Estimates for ideal, clean interfaces

ML-r2SCAN+rVV10 gives NbGe2(0001)/Pd(111) a work of separation of 4.08 J/m².
ML-r2SCAN+rVV10 gives NbGa3(101)/hexagonal La(0001) a work of separation of 2.93 J/m².
ML-r2SCAN+rVV10 predicts that Fe(110) on C(110) (diamond structure) (remark: this method failed its lab check) has a work of separation of 5.06 J/m².
ML-r2SCAN+rVV10 gives Bi2Ir2O7(100)/fcc Co(100) a work of separation of 1.92 J/m².
ML-r2SCAN+rVV10 predicts that P63/mmc Ru(0001) on R-3m RbDyO2(0001) (remark: this method failed a lab check: work of separation) has a work of separation of 0.44 J/m².
ML-r2SCAN+rVV10 gives Y3TaO7(110)/CaZnF4(112) a work of separation of 2.04 J/m².
ML-r2SCAN+rVV10 predicts that IrSi(101)/CdAs2(100) (remark: this method failed a lab check: work of separation) has a work of separation of 1.43 J/m².
ML-r2SCAN+rVV10 gives Ca(001) on LaAlO3(10−14) (rhombohedral perovskite structure) (remark: this method failed a lab check: a work of adhesion's change between two substrates) a work of separation of 1.19 J/m².
ML-r2SCAN+rVV10 gives ZrN(100)/TlInSe2(110) (remark: this method failed a lab check: work of separation) a work of separation of 1.29 J/m².
ML-r2SCAN+rVV10 gives MgCu2(111)/WS2(0001) (remark: this method failed a lab check: work of separation) a work of separation of 0.84 J/m².
ML-r2SCAN+rVV10 gives Pm-3m RuAl(100) on Cmcm Sr3Sn2O7(100) (remark: this method failed a lab check: work of separation) a work of separation of 1.34 J/m².
ML-r2SCAN+rVV10 predicts that Ca(111) in contact with Ta-ended tungsten carbide-type TaN(10−11) (remark: this method has passed no lab check, and failed one on pairs that react) has a work of separation of 2.28 J/m².
ML-r2SCAN+rVV10 predicts that TiN(100)/SrGd2O4(100) (remark: this method failed a lab check: work of separation) has a work of separation of 0.7 J/m².
ML-r2SCAN+rVV10 gives Sr3BiN(110)/Sc2Si2O7(010) a work of separation of 1.61 J/m².
ML-r2SCAN+rVV10 predicts that Ti3AlC(100)/GaGeTe(0001) (remark: this method failed a lab check: work of separation) has a work of separation of 0.99 J/m².
ML-r2SCAN+rVV10 gives SnSb2Te4(0001)/YOF(0001) a work of separation of 0.23 J/m².
ML-r2SCAN+rVV10 gives BeTe(100)/GaAs(100) a work of separation of 1.46 J/m².
ML-r2SCAN+rVV10 gives CsICl2(10-11)/Ba2BiSbO6(11-20) a work of separation of 0.63 J/m².
ML-r2SCAN+rVV10 predicts that Ti5Si4(001)/Ag2SiO3(001) (remark: this method failed a lab check: work of separation) has a work of separation of 2.96 J/m².
ML-r2SCAN+rVV10 predicts that YAg(100)/Co2B(110) has a work of separation of 4.78 J/m².
ML-r2SCAN+rVV10 predicts that P4/mmm TiAl(110) on P63/mmc Nb2GaC(0001) has a work of separation of 4.45 J/m².
ML-r2SCAN+rVV10 gives TaP(001)/NbAs(001) a work of separation of 6.48 J/m².
ML-r2SCAN+rVV10 predicts that TiAl(101)/PdCu3(100) has a work of separation of 3.79 J/m².
ML-r2SCAN+rVV10 gives Sr2Ta2O7(010)/KHoS2(10-14) a work of separation of 0.79 J/m².
ML-r2SCAN+rVV10 gives MgPd(110)/PrAlO3(10-14) (remark: this method failed a lab check: work of separation) a work of separation of 1.42 J/m².
ML-r2SCAN+rVV10 predicts that Fm-3m Ir(100) on Pmc21 ScAlN2(010) [wurtzite (10-10)] (remark: this method failed a lab check: work of separation) has a work of separation of 3.19 J/m².
ML-r2SCAN+rVV10 predicts that RuO2(110)/ZrPtGe(101) has a work of separation of 3.49 J/m².
ML-r2SCAN+rVV10 gives cubic La(110)/MoC(10-10) a work of separation of 3.61 J/m².
ML-r2SCAN+rVV10 predicts that Bi2GeO5(110)/hexagonal GaN(10-10) has a work of separation of 1.84 J/m².
ML-r2SCAN+rVV10 predicts that ScSi(010)/Bi2TeO6(010) (remark: this method failed a lab check: work of separation) has a work of separation of 3.1 J/m².
ML-r2SCAN+rVV10 predicts that I4/mcm TiSb2(101) on Fm-3m Pd(100) has a work of separation of 3.57 J/m².
ML-r2SCAN+rVV10 gives Ti5Si3(0001)/ε-GaSe(0001) (remark: this method failed a lab check: work of separation) a work of separation of 1.2 J/m².